crystal, space group, system, functional, result
tetragonal Mg2SnSiP4, No. 82, -, ML-r²SCAN, maximum phonon gap 32 cm⁻¹
tetragonal TiSc12, No. 115, -, ML-r²SCAN, D(EF) 1.0 per eV per atom
orthorhombic MgCu6Ga6, No. 71, -, ML-r²SCAN, interband imaginary permittivity ε″ at 1.25 eV 47
tetragonal Rb2PdCl4 (rubidium tetrachloropalladate), No. 123, -, ML-r2SCAN+rVV10 and r2SCAN, averaged LO-phonon energy ELO 17 meV
hexagonal BiTe (bismuth monotelluride), No. 194, -, ML-r²SCAN, absorption cross section per unit volume of a small sphere in water from 700 to 1350 nm 2.8 μm²/μm³
cubic Ba16O15Te, No. 229, for T = 300 K, ML-r²SCAN, phononic part of the thermal conductivity 1.2 W/m·K
triclinic Yb3DyPd2Pb2O10, No. 2, for T = 300 K, ML-r²SCAN, median velocity of the phonons responsible for heat conduction 2.0 km/s
triclinic Na2TlSO4F3, No. 2, -, ML-r²SCAN, averaged LO-phonon energy ELO 40 meV
monoclinic Ba2Ca4Fe3As6, No. 12, -, ML-r2SCAN+rVV10 shifted to the HSE06 gap, theoretical maximum power conversion efficiency of a 0.5 μm thick solar cell from direct absorption 25 %
GaAl4P5, Cmc21, at 300 K, ML-r2SCAN+rVV10, phonon frequency at which cumulative κ_lat reaches 50% of the total 65 cm⁻¹
Y3GdO6, Cmc21, -, ML-r²SCAN, F_vib(50 K) 57 meV/atom
orthorhombic Sc2Ir2Rh, No. 71, -, ML-r²SCAN, ρ_calc 11 g/cm^3